Approximate values: calculated results with some random noise added.

Approximate HSE predicts the energy to transfer the dopant from the GaAs interior to the interface for Cu in an interfacial interstitial site of the GaAs/Ge(001) heterostructure (1.55 × 10¹⁴ atoms per square centimeter) (remark: another sort of site lies lower) to be about -0.30 eV.
Based on approximate r²SCAN+rVV10 with HSE06 band edges, the n-type Schottky barrier for CrCl3(0001) (R-3) covered by SrTl(111) (Pm-3m) (remark: this method failed a lab check: a barrier's change between two metals on one substrate) is estimated at about 0.93 eV.
In approximate r²SCAN+rVV10, the interfacial work of separation associated with RuAl(100) (Pm-3m) grown on TiAl3(001) (I4/mmm) is about 6.29 J m-2.
For Sc in Pd at 900 K, we find the approximate r²SCAN segregation energy at the most favorable site to be about -0.2 eV.
Here the double donor level (2+/+) below Ec for the titanium–oxygen complex (Ti_Zr–O_i) in baddeleyite (zirconia) is given by approximate HSE as 3.49 eV.
With exchange and correlation described by approximate HSE06 + spin-orbit coupling, the hole barrier from Al0.75Ga0.25N into GaN for the AlGaN (75% Al)–GaN heterointerface, (0001) orientation, at the in-plane lattice constant of GaN (remark: this method failed a lab check: barrier for holes) is about -0.5 eV.
The E_seg (from bulk Si) that approximate r²SCAN assigns to substitutional Sb on Ge or Si sites at the Si/Si0.75Ge0.25(001) heterointerface (1.66 × 10¹⁴ atoms per square centimeter) (remark: the alloy is an ordered stand-in) is about -0.1 eV.
For As_Si at the a-Ti0.62(Si,Ge)0.38/Si0.5Ge0.5 contact (sample 1, plane 4, site 2, neighbours: 2 Ge, 2 Si), the ΔSBH for electrons expected from approximate r²SCAN (VASP, relaxed) is about -0.88 eV.
For the GaAsSb (18.75% Sb)–InGaAs (18.75% In) heterointerface, (001) orientation, at the in-plane lattice constant of GaAs0.8125Sb0.1875, the electron barrier from GaAs0.8125Sb0.1875 into In0.1875Ga0.8125As expected from approximate HSE06 + spin-orbit coupling is about -0.1 eV.
Property: electron barrier from GaAs0.75Sb0.25 into AlAs; system: the GaAsSb (25% Sb)–AlAs heterointerface, (001) orientation, at the in-plane lattice constant of GaAs; approximate HSE06 + spin-orbit coupling value: about 0.15 eV.
What does approximate r²SCAN give for the maximum E_saddle among steps that move the dopant of diffusion of phosphorus-site arsenic via phosphorus vacancies in indium phosphide (q=+1)? 2.4 eV.
For the Co impurity in Pt at T = 850 K, the ΔG_seg (bulk → GB) at the approximate r²SCAN level of theory is 0.19 eV.
Note on substitutional As on Ge or Si sites at the Si/Si0.75Ge0.25(001) heterointerface (1.66 × 10¹⁴ atoms per square centimeter) (remark: the alloy is an ordered stand-in): E_seg (from bulk Si) with approximate r²SCAN is about 0.0 eV.
This section concerns Cd0.125Zn0.875O/ZnO on ZnO(10−10), whose electron barrier from Cd0.125Zn0.875O into ZnO in approximate HSE06 + spin-orbit coupling is about 0.33 eV.
As for HfSe2 on HfSeS (remark: this method failed a lab check: barrier for holes), the hole barrier from HfSeS into HfSe2 with approximate r²SCAN+rVV10 with HSE06 band edges comes out at -0.29 eV.
Evaluating the pair binding energy for B_Si′ + N_O′ -> (B_Si–N_O)′′ (positive = bound) for the boron–nitrogen complex (B_Si–N_O) in α-quartz silica (#154) with approximate HSE gives -2.0 eV.
Note that the approximate r²SCAN+rVV10 with HSE06 band edges hole barrier from GaSe into MoS2 for a MoS2/GaSe heterobilayer (remark: this method failed a lab check: barrier for holes) is about -0.10 eV.
